# Output of a DFT surrogate for known or invented materials (not first-principles results)

melt-quenched amorphous Te₆₃As₃₀Se₇ / ML-r2SCAN+D3 (remark: a learned potential made the glass) / estimated E_gap (excl. tail states): 0.99 eV
melt-quenched amorphous Si₀.₆₇Mg₀.₃₃O₁.₄₁N₀.₁₇ / ML-DFT-r2SCAN (remark: a learned potential made the glass) / estimated band gap (tail states included): 3.74 eV